Crystal; Space group; Theory; Result
Li4NiFe3(PO4)4; Pm; ML-HSE06, on the structure from r2SCAN+U, of the electrons alone, at long wavelengths; Δn 0.026
AuBCY7; R3, No. 146; ML-DFT (r2SCAN); abs. cross section per particle volume (small sphere in water, 400–700 nm) 20.5 μm²/μm³